Crystal, Symmetry, Case, Theory, Remark, Result
MoO2F2, Pmc21, "(121) surface, from the bulk band edges", ML-r²SCAN+rVV10, -, valence band maximum below the vacuum level 9.49 eV
HgCd6Ga2S9Cl2, Imm2, -, ML-HSE, -, predicted electronic band gap 2.34 eV
amorphous Hf0.56Si0.36Al0.08Ox, -, -, ML-r²SCAN with HSE06's shift, a learned potential made the glass; this method failed a lab check, predicted optical band gap (Tauc) 5.86 eV
Zr3TiCu4Ge2O16, Amm2, -, ML-r²SCAN+U, -, predicted electronic band gap 2.12 eV